Mg2Bi in I4/mmm, No. 139, (103)-oriented surface by ML-r²SCAN → surface formation energy 0.37 J/m²